monoclinic Ca2Sb2At [C2/c] / ML-r²SCAN / net moment 0.000 μB per atom
cadmium selenide/ZnMgTe (81.25% Zn), strained to ZnTe (001) / ML-HSE06 with spin–orbit coupling / estimated second layer's gap 2.11 eV
V2Pd3Pt [Pmm2] / ML-r²SCAN / mean sound speed 3.02 km/s
rhombohedral Mg3MnBr8 [R-3m] / ML-r2SCAN+U+rVV10 and HSE06 / electronic polarisability 31.5 Å³ per formula unit